Surrogate-model predictions

compound & symmetry & case & theory & result \\
\hline
SiC & P63mc & Sn substituting C and migrating via a C vacancy with charge +2, 4H & ML-estimated HSE06 & migration barrier 6.89 eV \\
C & Fd-3m & cobalt migration by the interstitial mechanism, diamond-cubic, charge +2 & surrogate HSE06 & long-range migration barrier 1.33 eV \\
GaP & F-43m & Si_i(+2), zinc-blende & surrogate HSE06 & migration barrier 1.23 eV \\
BN & - & +1 state of I_N + V_N complex, hexagonal & ML-HSE06 & kinetic barrier to long-range diffusion 6 eV \\
MgO & Fm-3m & +1 state of the B interstitial, rock-salt & ML-estimated r2SCAN & kinetic barrier to long-range diffusion 2.22 eV \\
HfO2 & Pca21 & Ru migration by the interstitial mechanism, polar orthorhombic, charge +2 & ML-estimated r2SCAN & migration energy 3.11 eV \\
Ga2O3 & C2/m & +1 state of Fe on interstitial sites, β-phase & ML-predicted r2SCAN & diffusion barrier 0.19 eV \\
C54 TiSi2 & - & Sc_Ti with a neighbouring V_Ti & ML-estimated r2SCAN & rate-limiting migration barrier 3.96 eV \\
bixbyite In2O3 & - & As_i carrying total charge +1 & estimated r2SCAN & migration barrier 1.14 eV \\
θ-Al2O3 & - & Sn_int^+2 & ML-predicted HSE06 & migration enthalpy 1.19 eV \\
CdTe & F-43m & Ru migration by the interstitial mechanism, zinc-blende, charge 0 & ML-predicted HSE06 & migration barrier 0.79 eV \\
fcc Al & - & substitutional La on the Al sublattice diffusing with a Al vacancy & ML-predicted r2SCAN & migration enthalpy 1.55 eV \\
GaAs & F-43m & vacancy-mediated S diffusion, zinc-blende, on As's site, paired with a vacancy of As, charge 0 & ML-r2SCAN & hopping barrier for long-range diffusion 2.47 eV \\
GaSb & F-43m & Ta migration by the interstitial mechanism, zinc-blende, charge +1 & ML-r2SCAN & migration barrier 1.33 eV \\
Si2N2O & Cmc21 & Mn in interstitial configuration [+2], orthorhombic & ML-predicted r2SCAN & kinetic barrier to long-range diffusion 0.44 eV \\
ZnO & P63mc & +2 state of Pt_i, wurtzite & estimated r2SCAN & migration barrier 1.02 eV \\